Machine-learning estimates, not calculations

Formula	Space group	Case	Method	Remark	Result
monoclinic HfO2	-	nearest-neighbor pair of niobium substituting for hafnium and carbon on the hafnium site	surrogate HSE06	shallow levels aren't counted	+3/+2 level, VBM-referenced 0.26 eV
alpha-quartz SiO2	-	nearest-neighbour configuration of an extra Cu atom between lattice sites and P substituting for O	ML-estimated HSE06	shallow levels aren't counted	+3/+2 level, VBM-referenced 0.73 eV
4H-SiC	-	As at a site normally held by Si directly beside substitutional S on the C site	estimated HSE06	shallow levels aren't counted	transition level above valence band (+2/+1) 1.52 eV
θ-Al2O3	-	Si_Al substitution beside P at an Al site	estimated HSE06	shallow levels aren't counted	transition level for +3/+1 relative to the VBM 3.74 eV
diamond cubic Si	Fd-3m	Pt_Si-Fe_i complex	ML-predicted HSE06	shallow levels aren't counted	position of the 0/-1 level above the VBM 0.93 eV
HfSiO4	I41/amd	complex of Si at a site normally held by Hf and Fe at an interstitial site at nearest-neighbour separation	ML-predicted HSE06	shallow levels aren't counted	E(+1/0) − E_VBM 3.88 eV
monoclinic ZrO2	P21/c	I_O-Cr_i pair	ML-estimated HSE06	shallow levels aren't counted	+6/+5 level, VBM-referenced 0.28 eV
HfZrO4	Pc	Cd_Hf substitution next to Ga at a Zr site, an ordered alloy	ML-predicted HSE06	shallow levels aren't counted	0/-1 ionization level above the VBM 1 eV